Values estimated by a neural network for real and hypothetical materials (not first-principles results):

According to ML-r2SCAN+rVV10, a (110)-oriented surface of Fr2 H6 Sn1 (Fm3̄m, No. 225) (from the bulk band edges) has an ionization energy of 4.89 eV. At the ML-DFT-HSE06 level, a (112̄3)-oriented surface of F2 Fe1 O2 Y1 (P6̄m2, No. 187) (from the bulk band edges) shows an ionization energy of 7.57 eV. At the ML-r2SCAN+rVV10 level, a (110)-oriented surface of Be1 Ge1 P2 (I4̄2d, No. 122) (from the bulk band edges) shows an ionization energy of 5.58 eV. At the ML-DFT-HSE06 level, a (111)-oriented surface of Bi16 La16 O47 S1 (P1, No. 1) (from the bulk band edges) shows an ionization energy of 5.30 eV.